Rough figures, taken from calculations and perturbed at random.

According to approximate HSE06 hybrid DFT, the migration barrier for 3D percolation for migration of the carbon interstitial in aluminium oxide (#167, corundum, q=+4) (remark: r2SCAN's barrier changed by +0.65 eV from the smaller supercell to the larger, so it may not be converged in the cell's size) equals 3.9 eV.
The approximate r2SCAN meta-GGA prediction for the energy of the highest saddle point for an impurity jump of the magnesium–vacancy pair moving on the aluminum sublattice in aluminium oxide (#12, θ-phase, q=-4) is 2.4 eV.
At the approximate HSE06 hybrid DFT level, the migration energy in the (0 0 1) plane for the fluorine–vacancy pair moving on the nitrogen sublattice in gallium(III) nitride (#186, wurtzite, q=+3) (remark: The guest and the vacancy have formal charges of one sign, so they may repel, and be kept together only by the definition) is 3.20 eV.
For interfacial Zn occupying Al or Ga lattice sites in the Al0.25Ga0.75As/GaAs(001) heterostructure (1.56×10¹⁴ per cm²), we find the approximate r2SCAN meta-GGA energy to transfer the dopant from the GaAs interior to the interface to be 0.0 eV.
Using approximate r2SCAN (VASP, relaxed), we find that the electron barrier height shift for the Sb dopant occupying Si site 2 in plane 1 of an amorphous Ni0.50Si0.50 contact to Si (2 Ni and 3 Si nearest neighbors, sample 4) is -0.34 eV.
If you need the energy of segregation from the silicon interior to the interface for Be in place of Ge or Si at the interface of Si0.75Ge0.25 on Si(110) (1.19×10¹⁴ per cm²) (remark: the alloy is an ordered stand-in), approximate r2SCAN meta-GGA gives -0.26 eV.
